Estimates, from a fitted model

Columns: ML-estimated indentation hardness [gigapascals]; ML-estimated bulk modulus B [gigapascals]; ML-estimated enthalpy of formation from the elements [eV/at.]; ML-estimated shear modulus [GPa]
W₀.₉₁Nb₀.₀₉S (tungsten niobium sulfide), 5.7 90 -0.62 41.2
Ir0.93Hf0.07C, 14 290 0.09 111
Ti₀.₆₇W₀.₃₃C (titanium tungsten carbide), 34 290 -0.75 221
HfMoTaTiZrC₅, 24 260 -0.81 184
C2/m Cu₀.₀₃As₁.₈₉Sb₀.₀₅Te₂.₉₄, 1.5 29 -0.05 18.3
P6₃/mmc SbB₂, 11 90 0.14 69
SrErAgS₃ (strontium erbium silver sulfide), 2.3 61 -1.84 32.0
GeO₄Ti, 11 220 -2.60 97